Estimates, from a fitted model

# ML-estimated energy gap [eV]; ML-estimated formation enthalpy per atom [eV per atom]
strontium barium zirconium nitride Sr0.97Ba0.03ZrN2 is 1.62, -1.6
Rb2AgAu0.8Al0.2Cl6 is 1.65, -1.3
GaAsO0.3 is 1.30, -0.66
GaAs0.93Bi0.07 is 0.99, -0.38
MgHgSbSe3 is 1.45, -0.61
GdSr1.2Cd2.8B3O10 is 4.05, -2.6
NaPC is 2.96, 0.11
SrTi4P5.64Ta0.36O24 is 3.42, -2.9
Cu0.5Si0.08Ge0.92Pb1.75S4 is 1.60, -0.51
YPSe4 [P-1] is 1.90, -1.0
Mg3Sb0.4975Bi1.3925Fe0.1Te0.01 is 0.29, -0.37
Ir2Ge3Se2.7S0.3 [R-3] is 0.79, -0.53
Sr3LaNb7Co2O24 is 2.44, -2.9
GaH5C4O8 is 5.08, -1.1
InO6Sb0.94Ta0.06Sr2 is 4.05, -2.6
C4N5S3F3 is 3.62, 0.02
Ca3Al9Sb5As6 is 0.98, -0.63
Cu2.1Zn1.02Ge0.77Si0.19Sn0.01Se4 is 1.47, -0.45
Ce3Si2O8Cl is 3.65, -3.6
La0.99Nd0.01BO3 is 6.31, -3.4
zirconium hafnium copper sulfide Zr1.674Hf0.186CuS4 is 1.17, -1.5
BaGeNa2Te4 is 1.39, -1.0
barium lutetium copper oxide BaLuCuO4 is 1.50, -2.6
manganese iron telluride Mn0.8Fe0.2Te is 1.20, -0.45
LiZnPSe4 is 2.42, -0.64
potassium lanthanum magnesium selenide K2La2MgSe5 is 2.90, -1.9
Ba2YAlTe5 is 1.46, -1.5
Mo0.8W0.2S0.28Se1.72 [P-6m2] is 1.64, -0.77
barium strontium titanium oxide Ba0.24Sr0.76TiO3 is 3.34, -3.5
zinc manganese sulfide Zn0.96Mn0.04S is 3.59, -1.0
Cu0.71Mn0.29SeO3 is 2.54, -1.1
tin platinum chloride Sn0.8Pt0.2Cl2 is 3.01, -1.1